formula	space group	system	method	remark	predicted gap at face [eV]
thulium tantalate(101) surface	I4₁/amd, no. 141	-	ML-DFT-r2SCAN	4f levels left out	4.71
Ca₂Cu₂US₅ (calcium copper uranium sulfide)	C2/m, no. 12	(11-3) surface	ML-DFT-r2SCAN	-	0.30
EuCo₃(PO₄)₃(110) surface	Imma, no. 74	-	ML-r2SCAN+U	-	0.05
YPO₄·2H₂O(11-2) surface	C2/c, no. 15	-	ML-DFT-r2SCAN	-	5.74
Al6B2Sb2Te13S2	P21/c	(110) surface	ML-r2SCAN+rVV10	-	1.07
Ag₃PF₁₂(110) surface	P-1, no. 2	-	ML-DFT-r2SCAN	-	0.35
Sr₃GeO(010) surface	Pnma, no. 62	-	ML-r2SCAN+rVV10	-	0.23
FePaO4	Cmcm	(010) surface	ML-r2SCAN+U	-	2.35
Mg₂BeO₃ (magnesium beryllium oxide)	P-3m1, no. 164	(10-11) surface	ML-DFT-r2SCAN	-	3.89
N2AsSe2	C2/m	(10-1) surface	ML-r2SCAN+rVV10	-	0.39
C₂H₃CuN₄S(001) surface	P2₁/c, no. 14	-	ML-r2SCAN+rVV10	-	2.19
MgNLi(12-30) surface	P6/m, no. 175	-	ML-DFT-r2SCAN	-	1.18
Sr2RhTaO6	Fm-3m	(100) surface	ML-DFT-r2SCAN	-	0.93
TlAlI₄ (thallium aluminum iodide)	P2₁/c, no. 14	(100) surface	ML-r2SCAN+rVV10	-	3.68
yttrium fluorosulfide(101) surface	P4/nmm, no. 129	-	ML-DFT-r2SCAN	-	1.49
ScSbS₃(102) surface	Pnma, no. 62	-	ML-r2SCAN+rVV10	-	1.24
BaMn₂P₂ (barium manganese phosphide)	I4/mmm, no. 139	(101) surface	ML-DFT-r2SCAN	-	0.49
BaY₂NiO₅ (barium yttrium nickel oxide)	P4/mbm, no. 127	(101) surface	ML-DFT-r2SCAN	-	1.99
Ba6Zn3Bi3H10C2N15	P21/m	(10-1) surface	ML-r2SCAN+rVV10	-	1.90
Ag₂PoS₃(010) surface	Cc, no. 9	-	ML-r2SCAN+rVV10	-	1.10
RbLuF₄ (rubidium lutetium fluoride)	P2₁/m, no. 11	(001) surface	ML-DFT-r2SCAN	-	6.39
V₃Ga₄Si₂Sb₃Se₅(010) surface	C222₁, no. 20	-	ML-DFT-r2SCAN	-	0.35
Bi₂S₂Te(112) surface	I4/mmm, no. 139	-	ML-DFT-r2SCAN	-	0.50
Ba₃B₂S₆(10-1) surface	C2/c, no. 15	-	ML-DFT-r2SCAN	-	2.45
NiNb2O6	P42/mnm	(201) surface	ML-r2SCAN+U	-	2.31
Sr₂LuGaTe₅ (strontium lutetium gallium telluride)	Cmc2₁, no. 36	(310) surface	ML-r2SCAN+rVV10	-	0.54
Sr₃Ge₂O₇(111) surface	Cmcm, no. 63	-	ML-DFT-r2SCAN	-	2.44
RaPtO3	P63mc	(21-30) surface	ML-DFT-r2SCAN	-	1.58
K2PbO3	P212121	(010) surface	ML-DFT-r2SCAN	-	1.46
LaZnFe(AsO4)2(O2)	P-1	(001) surface	ML-r2SCAN+U	-	1.25
Tl₃GaP₄ (thallium gallium phosphide)	P-43m, no. 215	(100) surface	ML-DFT-r2SCAN	-	0.41
HgZn₂Se₃ (mercury zinc selenide)	Cc, no. 9	(010) surface	ML-DFT-r2SCAN	-	0.85